Machine-learning estimates, not calculations

[ML-estimated HSE06] monoclinic HfO2 (space group P21/c), first-neighbour pair formed by substitutional P on the O site and the Cu interstitial: binding energy (positive if they attract) (P_O(-1) + Cu_i(+2) → P_O–Cu_i(+1)) = 1.31 eV